## monolayer SnSe2 on Al(100)
ML-r²SCAN+rVV10 results
rigid work of separation: 5.86 J/m²

## MoSi2N4 monolayer on a HfN (100) electrode
ML-r²SCAN+rVV10 results
rigid work of separation: 0.83 J/m²